Output of a DFT surrogate for possibly hypothetical materials (not first-principles results):

Sr0.5Pb0.5HfO3/KTaO3 on SrTiO3(001) by an ML model of a dielectric-dependent hybrid + spin-orbit coupling (remark: this method failed a lab check) → valence band offset ΔE_v (positive if lower in KTaO3) 1.20 eV